formula; method; remark; work of separation [J/m²]
orthorhombic SrN6(011) covered by fcc Cu(111); ML-r2SCAN+rVV10; this method failed a lab check; 0.6
orthorhombic BaSiN2(010) covered by cubic Ca3BiN(110); ML-r2SCAN+rVV10; this method failed a lab check; 0.9
cubic PbTe(111) covered by chalcopyrite MgGeP2(001), fit 3; ML-r2SCAN+rVV10; this method failed a lab check; 0.7
cubic SrHg(100) covered by cubic ScN(100); ML-r2SCAN+rVV10; this method failed a lab check; 0.9
Fm-3m BaF2(110) on I41/amd YSi2(103), fit 4; ML-r2SCAN+rVV10; this method failed a lab check; 0.6
tetragonal BAsO4(100) covered by tetragonal Sr4As2O(001); ML-r2SCAN+rVV10; this method failed a lab check; 0.8
R-3m CuGaO2(01-12) on R-3 CaSnF6(11-20); ML-r2SCAN+rVV10; this method failed a lab check; 0.8
Fm-3m PtIn2(110) on Fm-3m Co2MnSi(111); ML-r2SCAN+rVV10; this method failed a lab check; 3.1
orthorhombic Rh2O3(001) covered by rhombohedral Bi2Te3(0001), fit 4; ML-r2SCAN+rVV10; this method failed a lab check; 0.9
I41md NbAs(101) on P213 PtAl(100); ML-r2SCAN+rVV10; this method failed a lab check; 2.5
hexagonal WS2(0001) covered by CrB-type TaB(111); ML-r2SCAN+rVV10; this method failed a lab check; 0.9
trigonal CaMg2As2(0001) covered by cubic LaTe(100); ML-r2SCAN+rVV10; this method failed a lab check; 0.7
Fm-3m ScSb(100) on Fddd TiSi2(001); ML-r2SCAN+rVV10; this method failed a lab check; 1.7
P-3m1 Pr2O2Se(01-11) on P63/mmc WSe2(0001), fit 2; ML-r2SCAN+rVV10; this method failed a lab check; 0.4
orthorhombic SiS2(010) covered by MgCu2-type YNi2(110); ML-r2SCAN+rVV10; this method failed a lab check; 1.8
orthorhombic Pb2OClF(010) covered by hexagonal PtSn(10-10); ML-r2SCAN+rVV10; this method failed a lab check; 0.4